Machine-learning estimates, not calculations

1. HfO2 (Pca21), Be on Hf's site next to interstitial Li: ML-predicted hybrid DFT (HSE06) (remark: shallow levels aren't counted) transition level below conduction band (+1/-1) 4.89 eV